{"compound": "tetragonal Na2 O12 Te2 Ti2 Tl1", "space_group": "P42/nnm, No. 134", "method": "ML-r²SCAN", "predicted band gap [eV]": 0.00}